Machine-learning estimates, not calculations

Formula & System & Theory & Reaction energy gain for Nb_Hf(-2) + Si_Hf(-2) → Nb_Hf–Si_Hf(-4) [eV] \\
\hline
polar orthorhombic HfO2 & Si on the Hf site beside Nb replacing a Hf atom & estimated HSE06 & -0.23 \\